Cs2Ag2SiS4 (space group Fddd) by ML-DFT-HSE06 -> optical index n 2.04
Hf2Mg2IrRh6 (space group P4/mmm) by ML-DFT-r2SCAN -> hyperbolic window width 0.000 eV